## NaSb3O8 (space group Immm)
ML-HSE results
estimated energy gap including spin-orbit interaction: 2.66 eV

## Bi₅AlGa₆ (space group Immm)
ML-r²SCAN results
estimated energy gap including spin-orbit interaction: 0.00 eV

## Mg₆Sb₃As₂Te (space group C2/m)
ML-r²SCAN results
estimated energy gap including spin-orbit interaction: 0.00 eV

## Mg2Ag2Au5 (space group P-1)
ML-r²SCAN results
estimated energy gap including spin-orbit interaction: 0.00 eV

## TaZrCo6 (space group Amm2)
ML-r²SCAN results
estimated energy gap including spin-orbit interaction: 0.00 eV

## SrHf₄N₆ (space group P2₁/m)
ML-HSE results
estimated energy gap including spin-orbit interaction: 1.81 eV

## RhGa₂Se₃Br (space group Cm)
ML-HSE results
estimated energy gap including spin-orbit interaction: 1.66 eV

## Hf₂Ir₃ZnSi₄ (space group P-4m2)
ML-r²SCAN results
estimated energy gap including spin-orbit interaction: 0.00 eV

## AlCu4Sn2Pt (space group P2/c)
ML-r²SCAN results
estimated energy gap including spin-orbit interaction: 0.00 eV

## K₃AgY₄CdF₁₈ (space group P3)
ML-HSE results
estimated energy gap including spin-orbit interaction: 5.50 eV

## SrCa₃Mg (space group Pm-3m)
ML-r²SCAN results
estimated energy gap including spin-orbit interaction: 0.01 eV

## FeIr₃Ga₄ (space group P4/mmm)
ML-r²SCAN results
estimated energy gap including spin-orbit interaction: 0.00 eV

## Li₃PO₂Se₂ (space group Pbca)
ML-HSE results
estimated energy gap including spin-orbit interaction: 3.74 eV

## Ba₂N₆SnSb (space group C2/m)
ML-r²SCAN results
estimated energy gap including spin-orbit interaction: 0.03 eV

## Ag₃NbTe₂Se₂ (space group Fmm2)
ML-r²SCAN+rVV10 results
estimated energy gap including spin-orbit interaction: 1.00 eV

## NaBeAl₂P₃ (space group P6₃mc)
ML-r²SCANh results
estimated energy gap including spin-orbit interaction: 2.26 eV

## BaLu₃Ga₃IrPt (space group R3)
ML-HSE results
estimated energy gap including spin-orbit interaction: 0.00 eV

## Sr₂Ca₂Zr₅CO₁₆ (space group Pmc2₁)
ML-r²SCAN results
estimated energy gap including spin-orbit interaction: 3.96 eV

## SbHgI4 (space group P2/m)
ML-r²SCAN+U+rVV10 results
estimated energy gap including spin-orbit interaction: 1.12 eV

## Cs₄Eu₈Al₃SbCl₂₄ (space group R-3)
ML-r²SCAN+rVV10 results
estimated energy gap including spin-orbit interaction: 0.41 eV

## Cr₃Pt (space group Cmmm)
ML-r²SCAN results
estimated energy gap including spin-orbit interaction: 0.00 eV

## Zr₃Rh₅ (space group Cmmm)
ML-r²SCAN results
estimated energy gap including spin-orbit interaction: 0.00 eV

## Na3Sr5Ac15Th4S37 (space group I-4)
ML-r²SCAN+rVV10 results
estimated energy gap including spin-orbit interaction: 2.51 eV

## Mg₈Al₂Cu₃Au₃ (space group P4/mmm)
ML-r²SCAN results
estimated energy gap including spin-orbit interaction: 0.00 eV